Estimates, from a fitted model

For each compound: ML-estimated bandgap [eV]; ML-estimated volume per atom [Å³ per atom]; ML-estimated relative permittivity; ML-estimated Debye temperature [K]
MoN2: 1.54 9.72 17 745
CCl9N5P4: 5.27 23.0 4.2 180
HfK2O6Te: 3.74 13.04 18 553
Fe1.79Ga0.21O3: 2.26 10.27 20 572
CaSc0.8In0.2GaSe4: 1.97 25.2 14 230
Cd(HS)2: 3.64 18.09 8 203
Co3O4Rb2: 2.03 16.41 10 263
SrSnLi0.3F5.7: 7.21 14.31 7.7 299
Cs0.1Rb0.9LaZnSe3 (space group Cmcm): 2.73 30.6 11 175
SbBr0.75Cl4.25 (space group P6_3/mmc): 2.65 32.7 5.2 125
Ba4Zr0.06Ti0.94N4: 1.56 21.7 21 238
RbBa3Lu4Ga3Se14: 2.27 28.0 12 194
BaEu2MnS6Si: 2.22 24.2 11 254
Rb3TbS6: 2.42 29.1 8 199
Li0.2SeCu1.8: 1.18 16.66 16 213
SmAsSe (space group Pnma): 0.86 23.1 20 285
CrCo(BiO3)2: 1.60 12.61 32 304
Na0.75K0.25Si2P3: 1.94 21.2 12 378
Ga2O7Rb2Sb2: 3.91 18.59 9 248
Sr3N3ClO10: 4.46 14.40 6.6 305
Ce0.68Hf0.32O2: 3.13 12.84 26 444
EuAlV2O8: 2.85 12.98 11 454
Cd0.9Zn0.1Se (space group P3221): 1.79 27.4 10 188
Te4Ag0.08Tl1.92O9: 3.09 17.36 24 197
Ni0.34Ca0.66O: 2.97 12.23 12 559
Cu0.06Ag1.94In2SiSe6: 1.69 25.4 11 184
Pr0.98Yb0.02H3O3: 5.32 9.66 14 366
Sn0.79In0.21Bi2Te4: 0.25 32.8 200 151
Al2Ga4InSb7: 0.88 29.3 15 261
Eu0.98Hg0.02LiPSe4: 2.00 25.7 11 189
Tl6MoPb6N2O15: 2.52 19.21 25 148
MgSc1.9Y0.1Se4: 2.28 24.8 14 258